According to ML-r2SCAN meta-GGA, Y8RuCu2 intermetallic [C2/m] has a plasma frequency of 1.84 eV. At the ML-r2SCAN+rVV10 level, Zr2Ge2SiTe [Cmcm] shows a plasma frequency of 3.33 eV. According to ML-r2SCAN meta-GGA, Y2TiRu4Ge3 (yttrium titanium ruthenium germanide) [Pc] has a plasma frequency of 2.40 eV. According to ML-r2SCAN meta-GGA, Sr5Nb2Ga10Cu3 intermetallic [P-6] has a plasma frequency of 2.34 eV. At the ML-r2SCAN meta-GGA level, Pt8Sn2S [Immm] shows a plasma frequency of 3.51 eV. At the ML-r2SCAN meta-GGA level, Al3Zn3In4NiAg [P3m1] shows a plasma frequency of 6.38 eV. At the ML-r2SCAN meta-GGA level, La6Fe2Bi intermetallic [Immm] shows a plasma frequency of 1.69 eV. According to ML-r2SCAN meta-GGA, Fe2NiPt4Sc intermetallic [P4mm] has a plasma frequency of 5.10 eV.